| compound | theory | remark | result |
|---|---|---|---|
| a-Ti₀.₅₂Al₀.₂₈Si₀.₂Ox | ML-r²SCAN | a learned potential made the glass | estimated bandgap with tail states 2.94 eV |
| a-Ga–Ge–Sb–Se (12 at.% Ga, 44 at.% Ge, 9 at.% Sb and 35 at.% Se) | ML-HSE | a learned potential made the glass | estimated bandgap energy with band tails omitted 1.63 eV |
| a-Si–Se–S (19 at.% Si, 24 at.% Se and 57 at.% S) | ML-r2SCAN+D3 | a learned potential made the glass | estimated bandgap energy with band tails omitted 2.38 eV |
| a-Si-Al-Y-O-N (cation ratio Si:Al:Y = 66:27:7, N/(N+O) = 0.32) | ML-HSE | a learned potential made the glass | estimated bandgap with tail states 4.58 eV |
| a-Si₀.₇₃Mg₀.₂₇Ox | ML-r²SCAN | a learned potential made the glass | estimated bandgap with tail states 4.43 eV |
| a-Ta-Mg-O-N (cation ratio Ta:Mg = 88:12, N/(N+O) = 0.22) | ML-r²SCAN | a learned potential made the glass | estimated bandgap with tail states 2.72 eV |
| amorphous Al62Sb28Sc10 oxide | ML-r²SCAN | a learned potential made the glass | estimated bandgap with tail states 3.33 eV |
| a-Ge–As–Te–Se (7 at.% Ge, 55 at.% As, 14 at.% Te and 24 at.% Se) | ML-r2SCAN+D3 | a learned potential made the glass | estimated bandgap energy with band tails omitted 1.33 eV |
| a-Si-Y-O-N (cation ratio Si:Y = 76:24, N/(N+O) = 0.37) | ML-r²SCAN | a learned potential made the glass | estimated bandgap with tail states 3.57 eV |
| amorphous Se45Y39La16 oxide | ML-r²SCAN | a learned potential made the glass | estimated bandgap with tail states 3.45 eV |
| a-Al₀.₄₄Y₀.₃₉Si₀.₁₇Ox | ML-r²SCAN | a learned potential made the glass | estimated bandgap with tail states 4.40 eV |
| amorphous Te25S75 | ML-r2SCAN+D3 | a learned potential made the glass | estimated bandgap energy with band tails omitted 1.49 eV |
| amorphous As86Al14 oxynitride with 14% N | ML-r²SCAN | a learned potential made the glass | estimated bandgap with tail states 2.83 eV |
| a-Si-Sc-Al-O-N (cation ratio Si:Sc:Al = 80:13:7, N/(N+O) = 0.18) | ML-HSE | a learned potential made the glass | estimated bandgap with tail states 4.63 eV |
| a-SiMgOx (Si:Mg = 76:24) | ML-r²SCAN | a learned potential made the glass | estimated bandgap with tail states 4.47 eV |
| a-Ge–Se (58 at.% Ge and 42 at.% Se) | ML-HSE | a learned potential made the glass | estimated bandgap energy with band tails omitted 1.63 eV |
| a-Mg-Si-La-Sc-O-N (cation ratio Mg:Si:La:Sc = 58:33:5:4, N/(N+O) = 0.3) | ML-r²SCAN | a learned potential made the glass | estimated bandgap with tail states 3.00 eV |
| amorphous germanium-silicon-selenium (10 at.% Ge, 30 at.% Si and 60 at.% Se) | ML-HSE | a learned potential made the glass | estimated bandgap energy with band tails omitted 2.62 eV |
| a-Si-Al-O-N (cation ratio Si:Al = 68:32, N/(N+O) = 0.4) | ML-r²SCAN | a learned potential made the glass | estimated bandgap with tail states 3.60 eV |
| a-Si₀.₇₅Sc₀.₁₆Al₀.₀₉Ox | ML-r²SCAN | a learned potential made the glass | estimated bandgap with tail states 4.47 eV |
| amorphous Si78Y22 oxynitride with 12% N | ML-r²SCAN | a learned potential made the glass | estimated bandgap with tail states 3.99 eV |
| a-Si₀.₅₇Mg₀.₃Ta₀.₁₃Ox | ML-r²SCAN | a learned potential made the glass | estimated bandgap with tail states 4.05 eV |
| amorphous Ge29Si17Te39Se15 | ML-r2SCAN+D3 | a learned potential made the glass | estimated bandgap energy with band tails omitted 1.22 eV |
| a-Ge–Se–S (13 at.% Ge, 59 at.% Se and 28 at.% S) | ML-r2SCAN+D3 | a learned potential made the glass | estimated bandgap energy with band tails omitted 1.91 eV |
| amorphous Si50Al24Ti19La7 oxide | ML-r²SCAN | a learned potential made the glass | estimated bandgap with tail states 3.19 eV |
| a-Si₀.₄₅Al₀.₄₁Ca₀.₁₄Ox | ML-r²SCAN | a learned potential made the glass | estimated bandgap with tail states 4.44 eV |
| amorphous Si73Al21Ta6 oxide | ML-r²SCAN | a learned potential made the glass | estimated bandgap with tail states 4.27 eV |
| amorphous Ga10Ge11Te79 | ML-HSE | a learned potential made the glass | estimated bandgap energy with band tails omitted 1.25 eV |
| a-Ga–Ge–Si–S (16 at.% Ga, 21 at.% Ge, 18 at.% Si and 45 at.% S) | ML-r2SCAN+D3 | a learned potential made the glass | estimated bandgap energy with band tails omitted 1.70 eV |
| a-SiMgOx (Si:Mg = 93:7) | ML-HSE | a learned potential made the glass | estimated bandgap with tail states 6.00 eV |
| a-Si-Hf-O-N (cation ratio Si:Hf = 55:45, N/(N+O) = 0.27) | ML-HSE | a learned potential made the glass | estimated bandgap with tail states 4.14 eV |
| amorphous Si54Ta39Ti7 oxynitride with 11% N | ML-r²SCAN | a learned potential made the glass | estimated bandgap with tail states 2.82 eV |